Surrogate-model predictions for possibly hypothetical materials (not simulated directly).

When largely disordered AlHf/a-ZrO2, interfacial oxygen 7 nm⁻² is calculated with ML-r²SCAN (remark: a learned potential made the glass), the unrelaxed work of separation is 3.36 J/m².
When 1L phosphorene/Ni (100) is calculated with ML-r²SCAN+rVV10, the unrelaxed work of separation is 4.22 J/m².
When Os3WB8 (P63/mmc, No. 194) is calculated with ML-r²SCAN, the energy of formation is -0.29 eV/atom.
We ran ML-optB86b-vdW on Ac3GeBiS3 (I4/mmm, No. 139) and found that its energy of formation is -1.72 eV/atom.
When the (100) face of Ga2Be2O5 (Ima2, No. 46) is calculated with ML-r²SCAN, the surface energy is 1.18 J/m2.
When C24H18Br2Ag4O2 (P-1, No. 2) is calculated with ML-r²SCAN+rVV10, the energy of formation is -0.03 eV/atom.
When CrSc19O30 (P1, No. 1) is calculated with ML-r²SCAN+U, the hole mass is 24.9 m_e.
When monolayer PdSe2 on Al(100) is calculated with ML-r²SCAN+rVV10 with HSE06 band edges (remark: this method failed a lab check), the electron barrier is 1.07 eV.
When a-Hf0.57Y0.43O1.28N0.34 is calculated with ML-r²SCAN+rVV10 (remark: a learned potential made the glass), the density is 7.73 g/cm³.
When crystalline Pd3Au on amorphous ZrO2 is calculated with ML-r²SCAN (remark: a learned potential made the glass; this method failed a lab check), the effective work function is 5.09 eV.
When Ta41Si23 (P422, No. 89) is calculated with ML-PBEsol + spin-orbit coupling, the phonon-limited resistivity at 300 K is 97 μΩ cm.
We ran ML-r²SCAN+D3 on a-Se67Si21As12 (remark: a learned potential made the glass) and found that its formation energy is -0.26 eV/atom.
When Ga2VKAsS4 (Immm, No. 71) is calculated with ML-r²SCAN and r²SCAN+rVV10, the electronic permittivity is 6.27.
When a-S62As19Ge19 is calculated with ML-r²SCAN+rVV10 (remark: a learned potential made the glass), the formation energy is -0.19 eV/atom.
We ran ML-r²SCAN on a neutral Rb vacancy defect (VRb) in ZnRb2SiSe4 (I-4, No. 82) (Rb-rich) and found that its defect formation energy is 3.52 eV.
We ran ML-HSE06 on ZnTi2O10P2 (P2/m, No. 10) and found that its electronic permittivity is 3.49.
We ran ML-r²SCAN+rVV10 on a-Se65Ta30Te5 (remark: a learned potential made the glass) and found that its formation energy is -0.78 eV/atom.
We ran ML-r²SCAN with hybrid band edges on the a-Zn0.6Al0.4O0.73N0.31/GaN insulator-semiconductor interface (remark: a learned potential made the glass; this method failed a lab check) and found that its electron barrier is 0.34 eV.
When P-3m1 Ba5Ta4O15(0001) on Fm-3m LiF(100) is calculated with ML-r²SCAN+rVV10 with HSE06 band edges, the valence offset (film less substrate) is 2.84 eV.
We ran ML-r²SCAN on amorphous SiO2/HfO2 with an oxide layer of Be, at 3.6×10¹⁴ cations/cm² (remark: a learned potential made the glass; this method failed a lab check; the HfO2 is largely crystalline) and found that its threshold shift is 0.054 V.
We ran ML-r²SCAN on Ag4Cu2ThCe2Sr6Se15 (P3m1, No. 156) and found that its static permittivity is 16.8.
When NaGa2GeAs (P3m1) (temperature: 300) is calculated with ML-r²SCAN+rVV10, the mean lattice thermal conductivity with one isotope of each element at 300 K by the Boltzmann equation in r2SCAN is 4.3 W/(m K).
When YRb3F6 (I4/mmm, No. 139) is calculated with ML-r²SCAN, the energy of formation is -3.54 eV/atom.
We ran ML-r²SCAN on the (101) face of Al2GaP3 (Cc, No. 9) and found that its surface energy is 1.02 J/m2.